Estimated by a model fitted to DFT

According to ML-r²SCAN+rVV10, the InTe(111) (Fm-3m)/Ba₂ZrS₄(101) (I4/mmm) interface (remark: this method failed a lab check: work of separation) has an ideal work of separation of 0.5 J/m².

At the ML-r²SCAN+rVV10 level, the ScNi₂(111) (Fd-3m)/CdSiAs₂(110) (I-42d) interface (remark: this method failed a lab check: work of separation) shows an ideal work of separation of 2.5 J/m².

According to ML-r²SCAN+rVV10, the ScNi₂(111) (Fd-3m)/Sb(0001) (R-3m) interface has an ideal work of separation of 2.1 J/m².

According to ML-r²SCAN+rVV10, the La(0001) (P6₃/mmc)/SrGa₄(101) (I4/mmm) interface has an ideal work of separation of 2.7 J/m².

At the ML-r²SCAN+rVV10 level, Fm-3m Cu(111) on Pm-3m TmMg(100) shows an ideal work of separation of 2.9 J/m².

According to ML-r²SCAN+rVV10, the TaNi₃(100) (Pmmn)/Ag(111) (Fm-3m) interface has an ideal work of separation of 3 J/m².

At the ML-r²SCAN+rVV10 level, the TbZn(110) (Pm-3m)/Ag₃PO₄(110) (P-43n) interface (remark: this method failed a lab check: work of separation) shows an ideal work of separation of 3.1 J/m².

According to ML-r²SCAN+rVV10, the Ca(111) (Fm-3m)/GaP(111)B (F-43m) interface (remark: this method failed a lab check: work of separation) has an ideal work of separation of 2.4 J/m².

According to ML-r²SCAN+rVV10, the WSi₂(110) (I4/mmm)/WSe₂(0001) (P6₃/mmc) interface (remark: this method failed a lab check: work of separation) has an ideal work of separation of 0.6 J/m².

According to ML-r²SCAN+rVV10, the Ba₂NF(01-12) (R-3m)/CaSO₄(100) (Cmcm) interface has an ideal work of separation of 0.4 J/m².

At the ML-r²SCAN+rVV10 level, the Ni₂Si(100) (Pnma)/Mo(110) (Im-3m) interface shows an ideal work of separation of 4.6 J/m².

According to ML-r²SCAN+rVV10, the Fe₄N(100) (Pm-3m)/Al(100) (Fm-3m) interface has an ideal work of separation of 4.1 J/m².

According to ML-r²SCAN+rVV10, the VH₂(111) (Fm-3m)/Ti₂AlC(0001) (P6₃/mmc) interface has an ideal work of separation of 4.4 J/m².

At the ML-r²SCAN+rVV10 level, Pm-3m BaMoO3(111) on Fd-3m LaPt2(111) shows an ideal work of separation of 4.2 J/m².

At the ML-r²SCAN+rVV10 level, the HfTe₂(0001) (P-3m1)/Ba₅Nb₄O₁₅(0001) (P-3m1) interface (remark: this method failed a lab check: work of separation) shows an ideal work of separation of 0.4 J/m².

At the ML-r²SCAN+rVV10 level, Cmcm HfGe2(010) on Pnnm CuSe2(010) shows an ideal work of separation of 2 J/m².

According to ML-r²SCAN+rVV10, the Ta₂Se(001) (P4/nmm)/Cu₂ZnGeS₄(001) (I-42m) interface (remark: this method failed a lab check: work of separation) has an ideal work of separation of 0.4 J/m².

At the ML-r²SCAN+rVV10 level, the TiSi₂(111) (Fddd)/NaH(100) (Fm-3m) interface (remark: this method failed a lab check: work of separation) shows an ideal work of separation of 0.5 J/m².

At the ML-r²SCAN+rVV10 level, the Nd(0001) (P6₃/mmc)/Ru₅Si₃(010) (Pbam) interface shows an ideal work of separation of 3.7 J/m².

At the ML-r²SCAN+rVV10 level, the TaN(11-20) (P-6m2)/TbAs(100) (Fm-3m) interface shows an ideal work of separation of 2.2 J/m².

According to ML-r²SCAN+rVV10, the In(001) (I4/mmm)/MoP(0001) (P-6m2) interface has an ideal work of separation of 3.2 J/m².

According to ML-r²SCAN+rVV10, Al(001) on MoSi2(101) (molybdenum disilicide structure) (remark: this method has passed no lab check, and failed one on pairs that react) has an ideal work of separation of 2.7 J/m².

According to ML-r²SCAN+rVV10, the CoSn₂(110) (I4/mcm)/PdCoO₂(01-12) (R-3m) interface has an ideal work of separation of 1.8 J/m².

At the ML-r²SCAN+rVV10 level, Pnma Ca3AsN(100) on Fm-3m Tl2PtCl6(110) shows an ideal work of separation of 1.3 J/m².